These calculated values have been blurred a little, so none is exact

crystal & space group & system & method & remark & result \\
\hline
c-Si & - & Te_Si–S_Si complex & approximate HSE06 & - & binding energy (positive if they attract) (S_Si(+1) + Te_Si(+1) → S_Si–Te_Si(+2)) 1.49 eV \\
HfZrO4 & Pc & Y_Zr–Mg_Hf complex, compositionally ordered alloy & approximate HSE06 & the host may rearrange around Mg_Hf–Y_Zr(+1); the host may rearrange around Mg_Hf–Y_Zr(0) & transition level above valence band (+1/0) 0.38 eV \\
quartz (SiO2) & P3_221 & V_Si–P_Si complex & approximate HSE06 & - & binding energy (positive if they attract) (between neutral defects) 4.41 eV \\
alpha-GaN & - & Si_Ga–Cd_Ga complex & approximate HSE06 & - & binding energy (positive if they attract) (Cd_Ga(0) + Si_Ga(+1) → Cd_Ga–Si_Ga(+1)) 0.25 eV \\